the ScRe₂/AlN (0001) metal-semiconductor junction was studied in ML-DFT (r2SCAN), where its interface energy equals 1.83 J/m².
Within ML-DFT (r2SCAN), PdSi on AlN(000-1) is found to have an interface energy of 1.71 J/m².
Within ML-DFT (r2SCAN), the Ho/ZnO (000-1) metal-semiconductor junction is found to have an interface energy of -7.10 J/m².
the Ca₂In/CdSe (0001) metal-semiconductor junction was studied in ML-DFT (r2SCAN), where its interface energy equals -2.46 J/m².
Within ML-DFT (r2SCAN), the Pd₂Si/AlAs (110) metal-semiconductor junction is found to have an interface energy of 1.03 J/m².
Within ML-DFT (r2SCAN), Hf2Pd on InP(001) is found to have an interface energy of -0.25 J/m².
Within ML-DFT (r2SCAN), the RhGa/Si (111) metal-semiconductor junction, with Au segregation is found to have an interface energy of 0.36 J/m².
Within ML-DFT (r2SCAN), Zr5Si3 on Ga2AsP(001) is found to have an interface energy of 0.05 J/m².
Within ML-DFT (r2SCAN), the RuSb/Si (001) metal-semiconductor junction is found to have an interface energy of 0.03 J/m².
Within ML-DFT (r2SCAN), the ScSe/GaP (110) metal-semiconductor junction is found to have an interface energy of 0.16 J/m².
the Ir/diamond (001) metal-semiconductor junction was studied in ML-DFT (r2SCAN), where its interface energy equals 4.19 J/m².
Within ML-DFT (r2SCAN), the Hf₂Ga₃/N-terminated diamond (001) metal-semiconductor junction is found to have an interface energy of 2.16 J/m².
Zr2Co on BAs(001) was studied in ML-DFT (r2SCAN), where its interface energy equals -0.13 J/m².
Within ML-DFT (r2SCAN), the ZrMo₂/Si (001) metal-semiconductor junction, with Pt segregation is found to have an interface energy of -0.31 J/m².
the Lu₅Si₃/Ge (001) metal-semiconductor junction was studied in ML-DFT (r2SCAN), where its interface energy equals -0.09 J/m².
Within ML-DFT (r2SCAN), the ScNiGa₂/O-terminated diamond (110) metal-semiconductor junction is found to have an interface energy of -2.59 J/m².
Within ML-DFT (r2SCAN), the Ho/InAlP₂ (001) metal-semiconductor junction is found to have an interface energy of -3.07 J/m².
Within ML-DFT (r2SCAN), NiAs2 on Si(001), with segregated B is found to have an interface energy of 0.94 J/m².
CuAl on BAs(001) was studied in ML-DFT (r2SCAN), where its interface energy equals 1.15 J/m².
V2Ga5 on InAlAs2(110) was studied in ML-DFT (r2SCAN), where its interface energy equals 1.09 J/m².
Within ML-DFT (r2SCAN), the Pt₂Si/GaSb (001) metal-semiconductor junction is found to have an interface energy of 0.51 J/m².
Within ML-DFT (r2SCAN), the TiPt₈/InGaP₂ (110) metal-semiconductor junction is found to have an interface energy of -0.08 J/m².
AuIn2 on AlN(10-10) was studied in ML-DFT (r2SCAN), where its interface energy equals 2.10 J/m².
Within ML-DFT (r2SCAN), Zr2Si on 3C-SiC(001) is found to have an interface energy of 1.98 J/m².
the YPd₃/CdZnTe₂ (001) metal-semiconductor junction was studied in ML-DFT (r2SCAN), where its interface energy equals 0.21 J/m².
the YGa/c-BN (110) metal-semiconductor junction was studied in ML-DFT (r2SCAN), where its interface energy equals 2.63 J/m².
Within ML-DFT (r2SCAN), the AuGa₂/AlN (10-10) metal-semiconductor junction is found to have an interface energy of 1.73 J/m².
Within ML-DFT (r2SCAN), Hf5Si3 on Si(111), with segregated As is found to have an interface energy of 0.81 J/m².
Within ML-DFT (r2SCAN), the TiGa₃/BP (001) metal-semiconductor junction is found to have an interface energy of 1.37 J/m².
Within ML-DFT (r2SCAN), Sc on InGaP2(001) is found to have an interface energy of -3.42 J/m².
Within ML-DFT (r2SCAN), the AuCu/AlAs (110) metal-semiconductor junction is found to have an interface energy of 0.81 J/m².
the TaMoN/BeTe (001) metal-semiconductor junction was studied in ML-DFT (r2SCAN), where its interface energy equals 0.19 J/m².